Within ML-HSE06, VAgMoSe4 (Fd-3m) is found to have an estimated band gap of 0.1 eV.
K incorporated on the Mg sublattice in tetragonal MgIn₂SnAs₄ (I-42m) was studied in ML-HSE06 (remark: further charges may be stable), where its transition level above valence band (0/-1) equals 0.3 eV.
orthorhombic UFeMoO₁₀ (Cmc2₁) was studied in ML-r2SCAN+rVV10, where its bulk modulus equals 35 GPa.
monoclinic Th₃CoPd₂ (P2₁/m) was studied in ML-r2SCAN, where its plasma frequency equals 3.0 eV.
NaNbO3 (Pc) was studied in ML-r2SCANh, where its estimated band gap equals 3.9 eV.
Within ML-r2SCAN, orthorhombic RbVO₂(SO₄) (P2₁2₁2₁) is found to have a mean lattice thermal conductivity with one isotope of each element at 300 K by the Boltzmann equation in r2SCAN of 0.9 W/(m K).
Within ML-r2SCAN, orthorhombic Ti₂TcAl (Pmma) is found to have an estimated band gap of 0.0 eV.
A neutral Al vacancy in hexagonal Ta₂AlC (P6₃/mmc) (Al-rich) was studied in ML-r2SCAN, where its formation energy equals 3.0 eV.